Mn3Cr2Fe(PO4)6 [P1] / ML-r2SCAN+U shifted to the HSE06 gap / birefringence at 589 nm 0.123
Cr2AsS4 [C2/m] / ML-r2SCAN shifted to the HSE06 gap / birefringence at 589 nm 0.85
CsBrO2 [R-3m] / ML-r2SCAN+rVV10 shifted to the HSE06 gap / birefringence at 589 nm 0.28
NaTl2LaS3 (sodium thallium lanthanum sulfide) [P21/m] / ML-r2SCAN+rVV10 shifted to the HSE06 gap / birefringence at 589 nm 0.111
Tl2CeF6 (thallium cerium fluoride) [Immm] / ML-r2SCAN shifted to the HSE06 gap / birefringence at 589 nm 0.084
Ba3SrCa2Te6 [C2/m] / ML-r2SCAN+rVV10 shifted to the HSE06 gap / birefringence at 589 nm 0.0110
Rb2YGaCl6 (rubidium yttrium gallium chloride) [R-3] / ML-r2SCAN+rVV10 shifted to the HSE06 gap / birefringence at 589 nm 0.0168
CsKCdO2 [P-1] / ML-r2SCAN shifted to the HSE06 gap / birefringence at 589 nm 0.130
C20H16Br4O16Pr2 [P-1] / ML-r2SCAN+rVV10 shifted to the HSE06 gap / birefringence at 589 nm 0.39
Tb2Te3 (terbium telluride) [Fddd] / ML-r2SCAN+rVV10 shifted to the HSE06 gap / birefringence at 589 nm 0.036
K6BaSi11RuO29 [I4/mmm] / ML-r2SCAN shifted to the HSE06 gap / birefringence at 589 nm 0.0193
Ca2LaNpO6 (calcium lanthanum neptunium oxide) [P21/c] / ML-r2SCAN shifted to the HSE06 gap / birefringence at 589 nm 0.052